Estimated by a model fitted to DFT

a film of TiTe₂ (0001) on hexagonal C (0001) was studied in ML-r2SCAN+rVV10, where its interface separation energy equals 0.34 J/m2.